Crystal, Symmetry, System, Theory, Remark, Result
KTaO3–BaxPb1−xSnO3 (x = 0.5) heterointerface on YAl0.25Lu0.75O3(001), -, -, an ML model of a dielectric-dependent hybrid+SOC, this method failed a lab check, valence band offset of KTaO3 with respect to Ba0.5Pb0.5SnO3 -0.24 eV
amorphous Tb0.6In0.4O1.5/InGaP2 gate stack, -, -, ML-r2SCAN with hybrid band edges, a learned potential made the glass; this method failed a lab check; 4f levels left out, conduction band discontinuity (Tb0.6In0.4O1.5 minus InGaP2) 0.20 eV
Zn2AlAsS2, P3m1, -, ML-r2SCAN+rVV10, -, G 37.8 GPa
Pt5Se4, P21/c, (100) surface, an ML model of the study of adsorption in HSE06 (starting from r2SCAN's structures), -, HSE06 adsorption energy of H -0.25 eV
RbKCuP, Pnma, (001) surface, ML-r2SCAN+rVV10, -, IP 1.54 eV
amorphous HfSiO4 covered by Pt3Ir, -, -, ML-DFT-r2SCAN, a learned potential made the glass; this method failed a lab check, effective work function 5.42 eV
Cs2Ta5N8, P2/m, (102) surface, ML-DFT-r2SCAN, -, γ_surf 0.62 J/m2
InxGa1−xAs (x = 0.375)–In0.6875Ga0.3125As0.0625P0.9375 heterointerface on InP(001), -, -, ML-HSE06+SOC, this method failed a lab check, valence band offset of In0.375Ga0.625As with respect to In0.6875Ga0.3125As0.0625P0.9375 0.34 eV
"hexagonal Ru (10-11)/B1 NaH (100) interface, coincidence cell 2", -, -, ML-r2SCAN+rVV10 with HSE06 band edges, this method failed a lab check, Schottky barrier height for electrons 0.92 eV
Zr6Ta2NbC2N7, R-3, -, ML-DFT-PBEsol, -, electron-phonon resistivity at 300 K 26.0 μΩ·cm
Sr2O2, C2/m, (310) surface, ML-DFT-r2SCAN, -, γ_surf 0.60 J/m2
Co4Ir5, Immm, (011) surface, ML-DFT-r2SCAN, -, γ_surf 2.56 J/m2